Formula, Space group, System, Functional, Result
Y3AsO6, Cmc21, -, ML-r2SCAN, static dielectric constant 14
NiBBi, C2/c, "neutral Bi vacancy, Bi-rich", ML-r2SCAN, formation energy 1.1 eV